Ba₃Sb₂O₈ [R3̄m]
functional: ML-r2SCAN meta-GGA
band-gap shift per unit pressure: 36 meV/GPa